ML estimates for possibly hypothetical materials (not first-principles results).

According to ML-r2SCAN+rVV10, cubic TiN (100) on top of cubic InSb (110) (remark: this method failed a lab check) has an interface separation energy of 0.70 J/m^2.